Estimates for ideal, clean interfaces

estimated r2SCAN+rVV10 predicts that P63/mmc PtSb(10-11) on Fm-3m NaCl(110) (remark: this method failed a lab check: work of separation) has an interface separation energy of 0.51 J m⁻².
estimated r2SCAN+rVV10 gives NiMnSb(110) on a Pd(110) substrate an interface separation energy of 3.59 J m⁻².
estimated r2SCAN+rVV10 gives SrS₂(001) on a KZnF₃(100) substrate an interface separation energy of 0.99 J m⁻².
estimated r2SCAN+rVV10 predicts that PdCoO₂(011̄2) on a Ru₅Si₃(110) substrate has an interface separation energy of 2.61 J m⁻².
estimated r2SCAN+rVV10 gives P63/mcm Zr5Si3(10-10) on P21/c SrNb2O6(010) (remark: this method failed a lab check: work of separation) an interface separation energy of 2.19 J m⁻².
estimated r2SCAN+rVV10 predicts that BaAgSb(112̄0) on a CaCd₂Sb₂(0001) substrate has an interface separation energy of 0.99 J m⁻².
estimated r2SCAN+rVV10 gives HoHg(100) on a MgIn₂S₄(100) substrate (remark: this method failed a lab check: work of separation) an interface separation energy of 3.16 J m⁻².
estimated r2SCAN+rVV10 predicts that monoclinic MoO₂(010) on a Ba₅Nb₄O₁₅(0001) substrate (remark: this method failed a lab check: work of separation) has an interface separation energy of 0.65 J m⁻².